Surrogate-model predictions for real and hypothetical materials:

When the interface of AlAs with Hg$_{0.25}$Mg$_{0.75}$S$_{0.75}$Te$_{0.25}$, pseudomorphic on Hg$_{0.375}$Mg$_{0.625}$S(110) is calculated with ML-HSE06 with spin–orbit coupling (remark: this method failed a lab check), the CBO (Hg$_{0.25}$Mg$_{0.75}$S$_{0.75}$Te$_{0.25}$ − AlAs) is -0.5 eV. We ran ML-r2SCAN meta-GGA on a dilute Cu solute in Pt (Fm-3m) and found that its solution enthalpy referenced to the pure solute element is -0.4 eV. We ran ML-r2SCAN meta-GGA on a neutral Ga monovacancy (V$_\text{Ga}$) in orthorhombic GaWTiB$_{2}$ (Pmmn) (Ga-rich) and found that its E$_{form}$ is 0.3 eV. We ran ML-r2SCAN meta-GGA on Nd₂NiAs₃ (P4₃2₁2, No. 96) and found that its formation energy is -1.2 eV/atom. When triclinic CdPb$_{8}$Si$_{6}$O$_{21}$ (P-1) is calculated with ML-r²SCAN+U, the effective mass of electrons is 1.0 mₑ. We ran ML-r²SCAN+rVV10 with HSE06 band edges on monolayer BiOI on Os(10-10) (remark: this method failed a lab check) and found that its electron barrier height is -0.4 eV. We ran ML-r²SCAN with HSE06's shift on amorphous Si$_{17.1}$Al$_{5.8}$P$_{5.8}$B$_{5.5}$O$_{65.8}$ (remark: a learned potential made the glass; this method failed a lab check) and found that its estimated Tauc gap is 7.5 eV. We ran ML-r2SCAN meta-GGA on rhombohedral CuRu$_{2}$Sc$_{4}$ (R-3m) and found that its electrical resistivity at 300 K is 31 uOhm cm. When a native S interstitial (S$_\text{i}$) in monoclinic CsPHS$_{3}$ (Cm) (in the growth that favours it most) is calculated with ML-r²SCAN+rVV10 with HSE06 band edges (remark: further charges may be stable), the midgap formation energy is 0.7 eV. When Na2HfBr6 (P-31m) is calculated with ML-r²SCAN+rVV10, the effective mass of electrons is 4 mₑ. When the Ru$_{2}$Si/Cd$_{2}$SeTe(001) contact is calculated with ML-r2SCAN meta-GGA, the interfacial energy is 1.3 J/m^2. When monoclinic Ta$_{12}$LuGd$_{3}$O$_{36}$ (Cm) (carriers: electrons) is calculated with ML-HSE06 with spin-orbit coupling where it matters, over all directions, the effective mass of electrons is 1.8 mₑ. We ran ML-r²SCAN with HSE06 band edges on the Mn$_{3}$Si/GaN(000-1) contact (remark: this method failed a lab check) and found that its electron barrier height is 0.6 eV. We ran ML-r2SCAN meta-GGA on orthorhombic Li$_{4}$IBr$_{3}$F$_{16}$ (Immm) and found that its estimated energy gap is 3.1 eV. When tetragonal ThOTe (P4/nmm) is calculated with ML-r2SCAN meta-GGA (remark: without LO-TO splitting), the highest optical phonon frequency at Γ is 442 cm^-1. When triclinic P$_{3}$H$_{12}$CsSn$_{4}$Cl$_{12}$ (P1) is calculated with ML-r²SCAN+rVV10, the shear modulus G is 4.0 GPa. When monoclinic NbHgO$_{4}$ (P2$_{1}$/c) is calculated with ML-r2SCAN meta-GGA, the formation energy is -1.7 eV/atom. We ran ML-HSE06 hybrid DFT on monoclinic Pb$_{2}$Cd$_{2}$KCs$_{3}$ (Pm) and found that its estimated energy gap is 0.5 eV. When monoclinic Be$_{2}$Th$_{2}$Rb$_{2}$Te$_{7}$ (C2/m) is calculated with ML-r²SCAN+rVV10 (remark: without LO-TO splitting), the highest optical phonon frequency at Γ is 491 cm^-1. We ran ML-DFT (PBEsol) on the (1 1 0) face of tetragonal SbNb$_{2}$O$_{6}$ (P4$_{2}$/mnm) and found that its work function is 4.4 eV. When the YGa/Ge(110) contact is calculated with ML-r²SCAN with HSE06 band edges (remark: this method failed a lab check), the electron barrier height is 0.5 eV. We ran ML-r2SCAN meta-GGA on the (10-11) face of trigonal SrAs$_{2}$O$_{6}$ (P-31m) (from the bulk band edges) and found that its ionization potential (IP) is 8.0 eV. When Fm-3m RbF(100) on Pm-3m Ni3Si(100) is calculated with ML-r²SCAN+rVV10 (remark: this method failed a lab check), the separation work is 0.7 J/m^2. When orthorhombic Sn$_{15}$Cu$_{19}$Y$_{9}$Ca$_{4}$ (Immm) is calculated with ML-r2SCAN meta-GGA, the formation energy is -0.5 eV/atom.